Estimates, from a fitted model

# ML-estimated enthalpy of formation [eV atom⁻¹]; ML-estimated bulk modulus B [GPa]; ML-estimated rigidity modulus [GPa]; ML-estimated thermal conductivity [W/(m K)]
Dy3Zr5 is -0.06, 65, 29.1, 11.1
HfTa2 is -0.05, 147, 44.4, 18.7
SmAgTe3O11 is -1.5, 106, 48.0, 2.22
Ni3SO6 is -1.4, 117, 57, 5.4
Rb2NaNdCl6 is -2.4, 19.6, 10.2, 0.81
CI3Cl is 0.17, 9.4, 5.0, 1.01
TeIn2O2 is -1.4, 64, 28.1, 4.69
CaH2S2 is -1.1, 20.8, 11.6, 7.1
CaO2 is -2.3, 109, 56, 5.5
Ge4Rh is -0.24, 115, 56, 11.7
thulium trihydride is -0.63, 91, 57, 7.2
Ca2C [Pnma] is -0.20, 51, 25.0, 4.53
Sc2Sr7F20 is -4.2, 74, 37.4, 2.35
Sb8Br2S11 is -0.34, 25.9, 15.1, 0.95
Pr2Tl is -0.44, 46.3, 20.9, 4.41
InGe is 0.03, 48.5, 20.2, 16.5